Machine-learning estimates, not calculations

HfO2 (space group Pca21), nearest-neighbor pair of S replacing an O atom and a Lu atom occupying a Hf site by estimated HSE06 -> binding energy with the Fermi level at the conduction band's bottom 0.08 eV
4H-SiC, fluorine in place of one carbon atom paired with scandium substituting for carbon by ML-estimated HSE06 (remark: shallow levels aren't counted) -> +4/+3 level, VBM-referenced 0.1 eV